Estimates, from a fitted model

For each compound: ML-estimated highest zone-center phonon frequency [cm^-1]; ML-estimated volume per atom [Å³ per atom]
Ga2B5HO10 is 2058, 9.45
Na2GdC2O6F is 1480, 12.07
Pb0.65Sn0.35Se is 48.0, 28.2
In3Pr3SbP5 is 301, 24.8
GeCrO4 [I4_1/a] is 817, 9.50
InAsO4 is 960, 12.81
Mg0.994Cr4.51Al0.003O1.491 is 481, 11.73
Ni2Al3I9 is 413, 35.2
OsSe is 252, 17.87
SnHg2S4 is 360, 24.1
BaLi2Mo2O8 is 928, 14.55
NbBr2O is 645, 23.0
RbAgC0.03N1.97 is 1761, 21.7
RbTeCN is 2193, 28.1
SbPd2 is 195, 16.92
La2K2B2S4O19 is 1340, 13.03
NaK4Si2B3O11 is 1356, 13.04
Ba11C2N10 is 1550, 23.0
RhPSi2O6 is 1201, 12.89
HgC2Cl3 is 1244, 23.9
Ni2NF is 622, 9.91
HgBeI4 is 485, 37.6
CoMnPr2O6 is 627, 11.62
TaEuO4 is 797, 12.57
ZnHPO4 is 2330, 11.88
Na2PAg is 303, 21.9
V5Na3H15 is 1580, 8.36
Sr9Ca2Al6Tl2Ni6 is 291, 26.6
SrZn3Ti4O12 is 775, 10.61
Al2LiPSe4S2 is 565, 23.6
AuSiB6 is 1058, 9.80
CoB0.7Sn0.3 is 647, 10.27